Learned estimates of DFT results (not calculations)

Rb3NaAg2Sb2 (R3m) | ML-DFT-r2SCAN | highest figure of merit for piezoelectric energy harvesting 0.0 GPa